Approximate values from a learned model for known or invented materials (not first-principles results).

[ML-r2SCAN] Ca2ScSbO6 (P21/c): electronic permittivity by r2SCAN = 3.9
[ML-r2SCAN] Ba2Ag5Zn3 (I-4): bulk modulus = 51 GPa
[ML-r2SCAN] CuNiTc8 (C2/m): energy of formation = 0.0 eV/atom
[ML-r²SCAN+rVV10] amorphous (Y2O3)0.473(ZrO2)0.45(Bi2O3)0.078 (remark: a learned potential made the glass): density = 5.7 g/cm³
[ML-r²SCAN+rVV10] TiN(001)/polar orthorhombic hafnia-type HfO2(210) stack (remark: this method failed a lab check): work of separation = 1.3 J/m²
[ML-r2SCAN] crystalline Mo3HfN4 electrode on a-Al2O3 (remark: a learned potential made the glass): unrelaxed work of separation = 1.7 J/m²
[ML-HSE06+SOC] Al0.5625Ga0.4375Sb/In0.75Ga0.25As heterostructure grown on InAs(110) (remark: this method failed a lab check): hole barrier from the first layer into the second = 0.4 eV
[an ML model of a dielectric-dependent hybrid+SOC] PbTiO3/La0.5Y0.5ScO3 heterostructure grown on SrTiO3(001) (remark: this method failed a lab check): hole barrier from the first layer into the second = 1.1 eV
[ML-r2SCAN] CaPt4As12 (Im-3): plasma frequency = 3.0 eV
[ML-r²SCAN+U] Bi2MgCrO6 (P-1): bulk modulus = 130 GPa
[ML-HSE06+SOC] Al0.875Ga0.125As0.625Sb0.375/In0.625Al0.1875Ga0.1875As on InP(001) (remark: this method failed a lab check): hole barrier from the first layer into the second = 0.1 eV
[ML-r²SCAN+rVV10] amorphous Zr0.91Al0.09O1.303N0.434 (remark: a learned potential made the glass): density = 5.4 g/cm³